Estimated by a model fitted to DFT

When migration of the Pd interstitial in polar orthorhombic hafnium oxide (charge state +3) is calculated with estimated HSE06, the migration barrier is 2.72 eV.